Task: estimate the ML-r²SCAN+rVV10 result for As4 Ba3 Pb1 [Pnma, No. 62].
Answer: effective mass (holes) 0.65 m0

Q: What does ML-DFT-r2SCAN give for Mg7Si8O22(O2) [C2/m]?
A: The effective mass (holes) is 10.5 m0.

Task: estimate the ML-r²SCAN+U result for SrCo3(AsO4)3 [P43].
Answer: effective mass (holes) 22.6 m0

Q: What does ML-DFT-r2SCAN give for Al2 Cu1 Rh1 Se7 Sr2 [P-1, No. 2]?
A: The effective mass (holes) is 1.75 m0.

Task: estimate the ML-DFT-r2SCAN result for Ba2 Ga2 O5 [P-1, No. 2].
Answer: effective mass (holes) 8.7 m0

Q: What does ML-r²SCAN+rVV10 give for C18H20N2O4S2 [P-1]?
A: The effective mass (holes) is 7.9 m0.

Q: What does ML-r²SCAN+rVV10 give for Br1 H2 Sc1 [R-3m, No. 166]?
A: The effective mass (holes) is 0.229 m0.

Task: estimate the ML-DFT-r2SCAN result for CaLa2O4 [Fd-3m].
Answer: effective mass (holes) 3.01 m0

Task: estimate the ML-DFT-r2SCAN result for Cs2 F5 Fr1 Hf1 O1 [I4mm, No. 107].
Answer: effective mass (holes) 3.8 m0

Task: estimate the ML-DFT-r2SCAN result for zinc metasilicate [R-3c, No. 167].
Answer: effective mass (holes) 1.99 m0

Q: What does ML-DFT-r2SCAN give for B3 Li3 Nd2 O9 [P21/c, No. 14]?
A: The effective mass (holes) is 4.8 m0.

Task: estimate the ML-DFT-r2SCAN result for CH8N10 [Ibam, No. 72].
Answer: effective mass (holes) 10.8 m0

Task: estimate the ML-DFT-r2SCAN result for magnesium zirconium trioxide [Cmcm, No. 63].
Answer: effective mass (holes) 1.43 m0

Q: What does ML-DFT-r2SCAN give for Cu1 H4 K1 Li1 Rb1 [P-1, No. 2]?
A: The effective mass (holes) is 3.19 m0.

Q: What does ML-r²SCAN+U give for Cr3 Na3 O8 Ti1 [R-3m, No. 166]?
A: The effective mass (holes) is 5.8 m0.

Q: What does ML-DFT-r2SCAN give for As1 O6 Se1 Tl1 [P312, No. 149]?
A: The effective mass (holes) is 0.87 m0.

Task: estimate the ML-DFT-r2SCAN result for Cs8 K12 Se5 Te5 [P1, No. 1].
Answer: effective mass (holes) 6.7 m0

Q: What does ML-DFT-r2SCAN give for Y2LuTe3H3 [P-6m2]?
A: The effective mass (holes) is 0.35 m0.

Task: estimate the ML-DFT-r2SCAN result for As1 O13 Pb4 Sn2 Ta1 [Pmn21, No. 31].
Answer: effective mass (holes) 1.92 m0

Q: What does ML-HSE06 with spin-orbit coupling where it matters, averaged at 300 K, over all directions give for Ag4 Cu2 O1 Si2 Te7 [I-4, No. 82]?
A: The HSE06 mean hole effective mass m_h* is 0.55 m0.

Q: What does ML-r²SCAN+U+rVV10 give for Cl6 Mg1 Mo1 Rb1 [P312, No. 149]?
A: The effective mass (holes) is 10.5 m0.

Task: estimate the ML-DFT-r2SCAN result for B3 Na3 O9 Pr2 [P21/c, No. 14].
Answer: effective mass (holes) 6.3 m0

Task: estimate the ML-r²SCAN+rVV10 result for Ba5TeSe4 [C2/m].
Answer: effective mass (holes) 0.80 m0

Task: estimate the ML-DFT-r2SCAN result for Al2 Cu2 O5 [P-1, No. 2].
Answer: effective mass (holes) 6.5 m0

Task: estimate the ML-r²SCAN+rVV10 result for Co1 Pt2 Rb2 S4 [Fmmm, No. 69].
Answer: effective mass (holes) 3.7 m0

Task: estimate the ML-r²SCAN+rVV10 result for Gd1 K3 P2 S8 [P21/c, No. 14].
Answer: effective mass (holes) 2.16 m0

Task: estimate the ML-r²SCAN+rVV10 result for F12 In1 Na3 Zn4 [Im-3, No. 204].
Answer: effective mass (holes) 2.17 m0

Task: estimate the ML-r²SCAN+rVV10 result for C12H8CaN2O3Se2 [P-1, No. 2].
Answer: effective mass (holes) 5.6 m0

Q: What does ML-DFT-r2SCAN give for F2 Li3 Na3 Se2 [Pnma, No. 62]?
A: The effective mass (holes) is 1.31 m0.

Task: estimate the ML-DFT-r2SCAN result for Ba5 Gd2 O28 P4 V4 [P-1, No. 2].
Answer: effective mass (holes) 17.4 m0

Q: What does ML-DFT-r2SCAN give for C1 F5 K1 Pu1 [P-1, No. 2]?
A: The effective mass (holes) is 48 m0.

Q: What does ML-r²SCAN+U give for K3 O8 P2 W1 [P-3m1, No. 164]?
A: The effective mass (holes) is 4.6 m0.